Surrogate-model predictions

Q: What does ML-predicted HSE06 hybrid DFT give for the complex formed by Cl incorporated on the O sublattice and the vanadium interstitial in zincite (zinc oxide)?
A: The E_bind for Fermi energy at mid-gap (isolated defects minus complex) is -1.18 eV.

Task: estimate the surrogate HSE06 result for substitutional Be on the Si site and Ga occupying one Si site on neighbouring sites in α-quartz SiO2.
Answer: complex binding energy with E_F at the valence band's top 1.27 eV

Q: What does ML-HSE06 give for a complex of Ga substituting for Si and a N_i interstitial in 4H-SiC?
A: The binding energy (positive if they attract) (Ga_Si(-1) + N_i(+1) → Ga_Si–N_i(0)) is 0.85 eV.

Task: estimate the estimated HSE06 result for Ga substituting for Zn and a single Cl atom replacing Te side by side in zinc-blende ZnTe.
Answer: stabilization energy of the pair in Cl_Te(+1) + Ga_Zn(+1) → Cl_Te–Ga_Zn(+2) -0.11 eV